Estimates, from a fitted model

# ML-estimated band gap E_g [electron volts]; ML-estimated static dielectric constant; ML-estimated thermal conductivity [W/m·K]
Ba₂Co₃O₇Sc (Pmmm) is 1.51 16 2.27
BaCa₂IrO₁₀Sr₅ is 1.35 14 1.73
Ca₁.₉₂Sr₀.₀₈NiOsO₆ is 0.35 17 2.76
Cs₂O₆SnTe (R3) is 3.55 10 2.26
In₂S₆SnTl₂ is 2.08 23 0.74
As₂Ge₃ is 0.78 26 6.7
Tl0.5Cs1.5TeI6 is 1.45 10 0.345
Mg0.97Al1.584Ga0.396O4 is 7.23 9 10.0
CCsFO₃Sr is 6.36 10 1.17
Mg₃Fe₂S₅.₇Se₀.₃O₁₈ (P2₁/c) is 3.45 6.4 2.57
AgLi₂Se₃ is 1.31 12 0.93
YbV₀.₀₆Nb₀.₉₄O₄ (C2/c) is 4.76 20 3.27
Hg₀.₂₅Mg₀.₇₅Se is 2.28 9 1.78
LaRbHgSe3 is 2.47 13 0.63
CuIn0.89Ga0.11S2 is 1.55 11 4.09
Ba₀.₉₉₉Pr₀.₀₀₁SnO₃ is 3.11 19 9.8